# Estimates from a network trained on simulations

Formula & Symmetry & Theory & Formation energy [eV per atom] \\
\hline
Ga7 Rh3 & Im-3m & ML-DFT-r2SCAN & -0.4 \\
CaYGa4 & P6/mmm & ML-DFT-r2SCAN & -0.7 \\
As4 S1 & R-3m & ML-DFT-r2SCAN & 0.1 \\
Ac1 Ge3 Ti1 & I4/mmm & ML-DFT-r2SCAN & -0.6 \\
KLaSiS4 & P21 & ML-r²SCAN+rVV10 & -1.7 \\
Be1 C1 Co1 & F-43m & ML-DFT-HSE06 & 0.2 \\
Al6 Co1 Mn2 Ni1 Zn6 & Pnma & ML-DFT-r2SCAN & -0.2 \\
In2 Nb2 Te5 & Pc & ML-r²SCAN+rVV10 & -0.5 \\